Values estimated by a neural network for real and hypothetical materials (not calculations).

Q: What does ML-r²SCAN give for tetragonal Ca₅Sc₈GaFe₂Ir₆ [P4̄m2, no. 115]?
A: The cohesive energy with SOC is 4.81 eV/atom.

Task: estimate the ML-r²SCAN result for rhombohedral CaAl₂Sb₂O₇ [R32, no. 155].
Answer: cohesive energy with SOC 5.36 eV/atom

Task: estimate the ML-r²SCAN+rVV10 result for triclinic Ag₂CuAuBr₆ [P1, no. 1].
Answer: cohesive energy with SOC 2.56 eV/atom

Task: estimate the ML-r²SCAN result for orthorhombic Sb₂Pd₃Pt₇ [Fmmm, no. 69].
Answer: cohesive energy with SOC 4.61 eV/atom